C8H7N3O(1 0 1) surface (P2_1/c) / ML-DFT (r2SCAN) / ionization energy: 5.79 eV
Rb2BaSr2O4(1 0 0) surface (P2_1) / ML-DFT (r2SCAN) / ionization energy: 2.29 eV